# Approximate values from a learned model

According to ML-HSEsol, triclinic C10H13N2O7Re in P-1 has a static dielectric constant of 4.15.
At the ML-r²SCAN level, the crystalline Ti3AlC4/a-ZrO2 interface, with 2 interfacial O atoms per nm² (remark: a learned potential made the glass) shows a work per unit area to separate the interface without relaxation of 4.38 J/m^2.